Surrogate-model predictions

Task: estimate the estimated r2SCAN+rVV10 result for a film of Pm$\bar{3}$n W(100) on Cmcm YGe$_{3}$(010).
Answer: work per unit area to separate the interface into two free surfaces 4.13 J m⁻²

Q: What does estimated r2SCAN+rVV10 give for a film of P$\bar{6}$m2 GaSe(0001) on R$\bar{3}$m NiBr$_{2}$(0001)?
A: The work per unit area to separate the interface into two free surfaces is 0.27 J m⁻².

Task: estimate the estimated r2SCAN+rVV10 result for I4/mmm Mn2Au(001) on Fm-3m NaF(100) (remark: this method failed a lab check: work of separation).
Answer: work per unit area to separate the interface into two free surfaces 0.96 J m⁻²

Task: estimate the estimated r2SCAN+rVV10 result for a film of Im$\bar{3}$m V(110) on Pm$\bar{3}$m VIr$_{3}$(110).
Answer: work per unit area to separate the interface into two free surfaces 6 J m⁻²

Q: What does estimated r2SCAN+rVV10 give for a film of P$\bar{3}$m1 Ce$_{2}$N$_{2}$Se(01$\bar{1}$1) on P6$_{3}$mc MgTe(11$\bar{2}$0)?
A: The work per unit area to separate the interface into two free surfaces is 0.57 J m⁻².

Task: estimate the estimated r2SCAN+rVV10 result for a film of Pm$\bar{3}$m Ti$_{3}$InN(100) on I$\bar{4}$ Cu$_{2}$ZnSnSe$_{4}$(100) (remark: this method failed a lab check: work of separation).
Answer: work per unit area to separate the interface into two free surfaces 2.6 J m⁻²

Task: estimate the estimated r2SCAN+rVV10 result for a film of P6$_{3}$/mmc Co(0001) on F$\bar{4}$3m GaSb(100) (remark: this method failed a lab check: work of separation).
Answer: work per unit area to separate the interface into two free surfaces 2.09 J m⁻²

Task: estimate the estimated r2SCAN+rVV10 result for Os(0001)/B-ended MoB$_{2}$(0001) (remark: this method has passed no lab check, and failed one on pairs that react).
Answer: reversible work per unit area to separate the interface into two free surfaces 4.18 J m⁻²

Q: What does estimated r2SCAN+rVV10 give for a film of Pmmn RuB$_{2}$(100) on P$\bar{3}$m1 SrZn$_{2}$P$_{2}$(0001) (remark: this method failed a lab check: work of separation)?
A: The work per unit area to separate the interface into two free surfaces is 1.72 J m⁻².

Task: estimate the estimated r2SCAN+rVV10 result for a film of Fddd TiGe$_{2}$(010) on Fm$\bar{3}$m Rh(100).
Answer: work per unit area to separate the interface into two free surfaces 4.17 J m⁻²

Q: What does estimated r2SCAN+rVV10 give for a film of C2/c ZrMo$_{2}$O$_{8}$(20$\bar{1}$) on P$\bar{3}$m1 CaI$_{2}$(0001)?
A: The work per unit area to separate the interface into two free surfaces is 0.27 J m⁻².

Task: estimate the estimated r2SCAN+rVV10 result for Im-3m Nb(110) on Pm-3m TmMg(100).
Answer: work per unit area to separate the interface into two free surfaces 2.88 J m⁻²